compound	symmetry	case	method	E_f [eV]
trigonal Mg-Pd-Ag compound Mg₇Pd₂Ag	P-3m1	neutral silver-site vacancy, silver chemical potential at its upper limit	ML-r2SCAN	0.88